# A fitted model's guesses for materials that may not exist (not first-principles results)

## CdCl2(0001)/In4Te3(010) heterointerface
ML-r2SCAN+rVV10 with HSE06 band edges results
valence band offset of CdCl2 with respect to In4Te3: -4.34 eV

## LaP(100)/LaTaO4(001) heterointerface
ML-r2SCAN+rVV10 with HSE06 band edges results
valence band offset of LaP with respect to LaTaO4: 3.54 eV